Output of a DFT surrogate for real and hypothetical materials (not calculations).

HgCdSn2P4 (space group No. 82) / ML-r²SCAN / κL (avg., isotopically pure, 300 K, r2SCAN-BTE): 4.7 W/mK
Ba2ZnGe2O7 (space group No. 15), evaluated at temperature T = 300 K / ML-r²SCAN / lattice thermal conductivity without isotope scattering: 2.49 W/mK
CdBi2 (space group No. 98) / ML-r2SCAN+rVV10 / κL (avg., isotopically pure, 300 K, r2SCAN-BTE): 0.97 W/mK
BaSi2S5 (space group No. 167), evaluated at temperature T = 300 K / ML-r²SCAN / lattice thermal conductivity without isotope scattering: 0.92 W/mK
Ca4TiN4 (space group P21/c), at 300 K / ML-r²SCAN / lattice thermal conductivity without isotope scattering: 4.1 W/mK
SrLu2O4 (space group No. 63), evaluated at temperature T = 300 K / ML-r²SCAN / lattice thermal conductivity without isotope scattering: 9.0 W/mK
Cs10Mn2Nb3Cu5Te20 (space group No. 194), temperature: 300 / ML-r²SCAN / κL (avg., isotopically pure, 300 K, r2SCAN-BTE): 0.34 W/mK
NbN2S6 (space group No. 1), evaluated at temperature T = 300 K / ML-r2SCAN+rVV10 / lattice thermal conductivity without isotope scattering: 2.13 W/mK
BaSrRb2P2 (space group No. 164), evaluated at temperature T = 300 K / ML-r²SCAN / lattice thermal conductivity without isotope scattering: 0.82 W/mK
Cs4Ge2Br3H9 (space group No. 8) / ML-r²SCAN / κL (avg., isotopically pure, 300 K, r2SCAN-BTE): 0.45 W/mK
TiIrP (space group F-43m), temperature: 300 / ML-r²SCAN / κL (avg., isotopically pure, 300 K, r2SCAN-BTE): 34 W/mK
Cs4KRbGa2F12 (space group R-3m), at 300 K / ML-r²SCAN / lattice thermal conductivity without isotope scattering: 0.67 W/mK